an ML model of the study of adsorption in HSE06+D4 (starting from r²SCAN's structures) gives Hf2Zr2TlPbC3(001) in C2/m a HSE06+D4 adsorption energy of nitrogen of 1.15 eV.

ML-r2SCAN meta-GGA predicts that (V,Ga)Ox-inserted amorphous SiO2/HfO2 (inserted cations: 75% V, 25% Ga) (remark: a learned potential made the glass; this method failed a lab check; the HfO2 is largely crystalline) has a threshold voltage shift of -0.105 V.

ML-r²SCAN with HSE06 band edges predicts that AlGaN2 (0001) with a Pt2Si overlayer (remark: this method failed a lab check) has a φBn of 1.88 eV.

ML-r2SCAN meta-GGA predicts that In32SnC7N16O8 in I4/mmm has a modulus of rigidity of 66 GPa.